Machine-learning estimates, not calculations

1. GaAs, nearest-neighbor N$_{\mathrm{i}}$–Cu$_{\mathrm{Ga}}$ pair: ML-predicted HSE06 pairing energy (positive means attraction) for Cu$_{\mathrm{Ga}}^{-}$ + N$_{\mathrm{i}}^{+}$ → (Cu$_{\mathrm{Ga}}$–N$_{\mathrm{i}}$)$^{0}$ 0.86 eV
2. zinc monoxide, pair made of a K-on-Zn substitution and interstitial Zn: ML-HSE06 pairing energy (positive means attraction) for K$_{\mathrm{Zn}}^{-}$ + Zn$_{\mathrm{i}}^{2+}$ → (K$_{\mathrm{Zn}}$–Zn$_{\mathrm{i}}$)$^{+}$ 1.73 eV
3. beta-Si$_3$N$_4$ in P6$_3$/m, nearest-neighbor Cr$_{\mathrm{i}}$–Se$_{\mathrm{N}}$ pair: ML-HSE06 pairing energy (positive means attraction) for Se$_{\mathrm{N}}^{+}$ + Cr$_{\mathrm{i}}^{2+}$ → (Se$_{\mathrm{N}}$–Cr$_{\mathrm{i}}$)$^{3+}$ -1.17 eV
4. 2H-MoS$_2$ in P6$_3$/mmc, nearest-neighbor Li$_{\mathrm{i}}$–Sr$_{\mathrm{Mo}}$ pair: ML-estimated HSE06 pairing energy (positive means attraction) for Fermi level at the conduction band minimum 0.92 eV
5. bixbyite In2O3 in Ia-3, interstitial Cu next to interstitial Na: estimated HSE06 pairing energy (positive means attraction) for Cu$_{\mathrm{i}}^{2+}$ + Na$_{\mathrm{i}}^{+}$ → (Cu$_{\mathrm{i}}$–Na$_{\mathrm{i}}$)$^{3+}$ -0.56 eV
6. AlN, nearest-neighbor Mo$_{\mathrm{Al}}$–Mg$_{\mathrm{Al}}$ pair: ML-predicted HSE06 pairing energy (positive means attraction) for Mg$_{\mathrm{Al}}^{-}$ + Mo$_{\mathrm{Al}}^{+}$ → (Mg$_{\mathrm{Al}}$–Mo$_{\mathrm{Al}}$)$^{0}$ 0.59 eV
7. Si, nearest-neighbor Co$_{\mathrm{i}}$–S$_{\mathrm{Si}}$ pair: ML-estimated HSE06 pairing energy (positive means attraction) for neutral defects 0.98 eV
8. zinc-blende SiGe, nearest-neighbor C$_{\mathrm{Si}}$–Au$_{\mathrm{Ge}}$ pair, an ordered alloy: ML-estimated HSE06 pairing energy (positive means attraction) for neutral defects 0.34 eV